Predictions of a model fitted to DFT for possibly hypothetical materials (not simulated directly):

Fm-3m Au(111) on Pnma TaVO5(100), fit 2
functional: ML-r2SCAN+rVV10
remark: this method failed a lab check
work of separation: 0.36 J/m²

amorphous hafnium silicon barium oxynitride (Hf<sub>0.54</sub>Si<sub>0.36</sub>Ba<sub>0.1</sub>O<sub>0.872</sub>N<sub>0.685</sub>)
functional: ML-r2SCAN+rVV10
remark: a learned potential made the glass
Young's modulus: 126 GPa

CaLaF<sub>5</sub> in P-1, No. 2
functional: ML-DFT-r2SCAN
electron effective mass: 35 m_e

Hf2Pa3Ga6Cu6 in I4/mmm
functional: ML-DFT-r2SCAN
resistivity at 300 K: 49 μΩ cm